Crystal, Symmetry, Functional, Remark, Highest zone-center phonon [cm-1]
rhombohedral TlCrGeSeS3, "R-3, #148", ML-r²SCAN+rVV10, without LO-TO splitting, 404